Surrogate-model predictions

[ML-estimated r²SCAN+rVV10] film of hexagonal PtSn (10-11) on rhombohedral RbLuSe2 (11-20) (remark: this method failed a lab check: work of separation): interface separation energy = 1.19 J/m2
[ML-estimated r²SCAN+rVV10] P-43m Cu3TaS4(100) on P-4m2 AlInP2(001) [zincblende (100)]: interface separation energy = 1.22 J/m2
[ML-estimated r²SCAN+rVV10] Pm-3m YAg(111) on Fm-3m NaI(110) (remark: this method failed a lab check: work of separation): interface separation energy = 0.65 J/m2
[ML-estimated r²SCAN+rVV10] film of hexagonal BaAg5 (0001) on monoclinic MoO2 (100): interface separation energy = 1.36 J/m2
[ML-estimated r²SCAN+rVV10] Fd-3m LaPt2(110) on Fm-3m Mg2Si(110) (remark: this method failed a lab check: work of separation): interface separation energy = 2.32 J/m2
[ML-estimated r²SCAN+rVV10] film of cubic TiPtGe (110) on spinel ZnRh2O4 (110): interface separation energy = 4.23 J/m2
[ML-estimated r²SCAN+rVV10] film of fcc Pb (100) on cubic YPt3 (100): interface separation energy = 2.77 J/m2
[ML-estimated r²SCAN+rVV10] P63/mmc La(0001) on P6/mmm YB2(11-20): interface separation energy = 2.53 J/m2
[ML-estimated r²SCAN+rVV10] film of hexagonal MgTe (10-10) on orthorhombic InI (010): interface separation energy = 0.34 J/m2
[ML-estimated r²SCAN+rVV10] I41/a BaMoO4(001) on P4/nmm Ba2OTe(001): interface separation energy = 0.39 J/m2
[ML-estimated r²SCAN+rVV10] P4/mcc NbTe4(100) on Fm-3m LaP(100) (remark: this method failed a lab check: work of separation): interface separation energy = 0.68 J/m2
[ML-estimated r²SCAN+rVV10] film of cubic SrMg (100) on tetragonal ZnGa2Te4 (100) (remark: this method failed a lab check: work of separation): interface separation energy = 1.75 J/m2
[ML-estimated r²SCAN+rVV10] R-3m Y2C(10-14) on P42/nmc HfO2(001) (remark: this method failed a lab check: work of separation): interface separation energy = 1.96 J/m2
[ML-estimated r²SCAN+rVV10] film of tetragonal CuInS2 (110) on cubic ScF3 (110): interface separation energy = 0.94 J/m2
[ML-estimated r²SCAN+rVV10] film of tetragonal AgAlS2 (110) on tetragonal MgSiAs2 (110): interface separation energy = 1.34 J/m2
[ML-estimated r²SCAN+rVV10] P63/mmc Zr(10-10) on P-3m1 CaMg2N2(10-11) (remark: this method failed a lab check: work of separation): interface separation energy = 1.9 J/m2
[ML-estimated r²SCAN+rVV10] film of tetragonal BiOCl (001) on cubic ScF3 (110): interface separation energy = 0.32 J/m2
[ML-estimated r²SCAN+rVV10] Pnma Ru2Si(001) on Cmcm ZrSi(010): interface separation energy = 3.71 J/m2
[ML-estimated r²SCAN+rVV10] film of cubic YZn (100) on orthorhombic Ru2Si (001): interface separation energy = 3.79 J/m2
[ML-estimated r²SCAN+rVV10] film of cubic Ba3SnO (110) on bcc V (110): interface separation energy = 1.04 J/m2
[ML-estimated r²SCAN+rVV10] film of cubic YPt3 (100) on orthorhombic FeAl3Si2 (001): interface separation energy = 5.32 J/m2
[ML-estimated r²SCAN+rVV10] MgWO4 (−111) (wolframite structure)–Ba (110) interface (remark: this method failed a lab check: a work of adhesion's change between two substrates): work of interfacial separation per unit area = 1.33 J/m2
[ML-estimated r²SCAN+rVV10] film of tetragonal BiOCl (001) on zinc-blende BeTe (110): interface separation energy = 0.22 J/m2
[ML-estimated r²SCAN+rVV10] P42/mnm RuO2(110) on Fm-3m Pb(100): interface separation energy = 1.37 J/m2